Estimates from a network trained on simulations:

When C8H9CoNO6 (space group P-1, #2) is calculated with ML-r²SCAN+rVV10 shifted to the HSE06 gap, the long-wavelength index of refraction is 1.72.
When Y2CoPtO6 (space group P21/c) (at 300 K) is calculated with ML-r²SCAN+U, the frequency at 50% cumulative lattice thermal conductivity is 63.8 cm^-1.